| crystal | symmetry | theory | energy of formation [eV/atom] |
|---|---|---|---|
| cubic F6 Hf1 Mg1 | Fm-3m | ML-DFT (r2SCAN) | -3.90 |